Calculated results with some random noise added

SiC in P63mc, migration of interstitial S, 4H, charge 0; approximate r2SCAN; long-range migration barrier (within the (0 0 1) plane): 1.17 eV
monoclinic HfO2 in P21/c, Nb occupying one Hf site and a single O vacancy on neighbouring sites; approximate HSE06; pair binding energy at total charge +2: 0.49 eV
HfZrO4 in Pc, V_O-V_Zr pair, an ordered alloy; approximate HSE06 (remark: the host may rearrange around v_O–v_Zr(0); v_Zr(0) can rearrange into a lower defect; the host may rearrange around v_Zr(0); v_Zr can rearrange into a lower defect); binding energy for all-neutral constituents: 6.12 eV
bixbyite Y2O3, F_O substitutional defect as a nearest neighbour of the H interstitial; approximate HSE06; charge-conserving binding energy for F_O(+1) + H_i(+1) → F_O–H_i(+2): -0.08 eV
low quartz (SiO2), fluorine in place of one oxygen atom next to sulfur substituting for oxygen; approximate HSE06 (remark: the host may rearrange around F_O(0)); binding energy for all-neutral constituents: 0.49 eV
baddeleyite (ZrO2), substitutional N on the O site as a nearest neighbour of a single O vacancy; approximate HSE06; +1/0 transition level relative to the CBM (downward): 1.53 eV
wurtzite GaN, F_i interstitial beside C at a Ga site; approximate HSE06 (remark: C_Ga–F_i can rearrange into a lower defect; F_i can rearrange into a lower defect); binding energy (positive if they attract) (C_Ga(+1) + F_i(-1) → C_Ga–F_i(0)): 1.68 eV
beta-Ga2O3 in C2/m, lithium in place of one gallium atom next to nitrogen substituting for oxygen; approximate HSE06; location of ε(-2/-3) above the valence band edge: 4 eV